# Machine-learning estimates for known or invented materials

We ran ML-r2SCAN meta-GGA on a-SiO₂/a-HfO₂ (oxide layer: 75% Tl + 25% Ce) (remark: a learned potential made the glass; this method failed a lab check; the HfO2 is largely crystalline) and found that its Vt shift is -0.86 V.